Estimates, from a fitted model

# ML-estimated bulk modulus [GPa]; ML-estimated formation enthalpy [eV/atom]; ML-estimated Debye temperature [K]; ML-estimated highest phonon frequency [cm⁻¹]; ML-estimated total thermal conductivity [W/(m K)]
Fe2SnSe5: 34.4, -0.41, 200, 263, 2.98
Rb2CdBr4: 13.7, -1.67, 130, 174, 0.68
Sn3I4Br4: 13.6, -0.63, 110, 185, 0.51
GaSb0.96In0.04: 55, -0.20, 260, 228, 13.5
NiH2SeO5: 54, -1.04, 400, 2303, 3.06
AgGaS1.8Ir0.2: 71, -0.62, 250, 397, 0.63
HgS0.44Se0.56: 55, -0.23, 150, 264, 0.82
Fe3Ta: 197, -0.10, 380, 279, 21.3
TiOs2: 303, -0.28, 360, 310, 13.9
YMn2.85Al0.15Pb2O6.85 [#47]: 108, -2.17, 350, 616, 2.04
HRu: 261, 0.05, 520, 821, 56
Al3Cu4Ge4: 98, -0.09, 330, 305, 48.3
Y2Sc2P6O15: 65, -2.87, 420, 1085, 3.92
Er2Ge4N6C: 120, -0.67, 440, 1087, 4.78
TiCr2S8: 30.7, -0.83, 320, 503, 2.26
Fe2HfO4: 147, -2.42, 390, 713, 3.25